Surrogate-model predictions

Compound  Space group  Case  Theory  Remark  Result
h-BN  P63/mmc  first-neighbour pair formed by Ba substituting for B and Nb on the B sublattice  ML-estimated HSE06  shallow levels aren't counted  thermodynamic 0/-1 level above the valence band 3.62 eV
SiC  P63mc  N migration by the interstitial mechanism, 4H, charge +1  ML-r2SCAN  -  migration barrier 2.46 eV
β-Ga2O3  -  Mo_Ga-Mo_Ga pair  ML-predicted HSE06  -  binding energy (positive if they attract) (Mo_Ga(+2) + Mo_Ga(+2) → Mo_Ga–Mo_Ga(+4)) -1.2 eV
diamond  -  Sb_C-V_C pair [+1]  surrogate r2SCAN  -  long-range migration barrier 10.88 eV
HfZrO4  Pc  Ga_O-Si_Zr pair, an ordered alloy  ML-predicted HSE06  shallow levels aren't counted  -1/-2 charge-state transition energy above the VBM 4.35 eV
alpha-Al2O3  R-3c  complex of titanium on the aluminum site and a carbon interstitial  surrogate HSE06  shallow levels aren't counted  energy of the -1/-2 transition above the valence band top 5.95 eV
α-quartz SiO2  P3221  P on Si's site next to interstitial vanadium (V, which isn't a vacancy)  ML-estimated HSE06 hybrid DFT  -  E_b for E_F at the VBM (energy released on pairing) -1.81 eV
zinc-blende InP  -  complex of substitutional boron on the indium sublattice and the indium vacancy  ML-HSE06  -  binding energy for all-neutral constituents 0.16 eV
InGaZnO4  P2/m  Sb_In substitution next to tin substituting for gallium, an ordered alloy  ML-HSE06  -  binding energy in the neutral charge state -0.62 eV
In2O3  -  As_O bound to a nearest-neighbour O vacancy carrying total charge +1, bixbyite  surrogate r2SCAN  -  migration enthalpy 2.21 eV
zinc-blende GaAs  F-43m  Ge_Ga substitutional defect in the first coordination shell of one O atom in an interstitial position  surrogate HSE06  -  binding energy of the +1 complex 0.08 eV
2H-MoS2  P63/mmc  first-neighbour pair formed by Re on the Mo sublattice and the W-on-Mo substitution  ML-predicted HSE06  shallow levels aren't counted  transition level above valence band (+1/0) 0.98 eV
monoclinic HfO2  P21/c  nearest-neighbour pair of one Ba atom in place of a host Hf atom and a single Be interstitial  ML-predicted HSE06  -  binding energy at E_F = the conduction band's bottom 0.16 eV
ceria (CeO2)  -  nearest-neighbour pair of Mo on the Ce sublattice and the Ga_Ce substitutional defect  ML-predicted HSE06  shallow levels aren't counted  +3/+2 level, VBM-referenced 0.55 eV
cubic GaP  -  Si_P substitution paired with interstitial iron  surrogate HSE06  -  pair binding energy at total charge -1 0.15 eV
rutile TiO2  -  C_i-Ni_i complex  ML-predicted HSE06  -  binding energy of the +6 complex -0.2 eV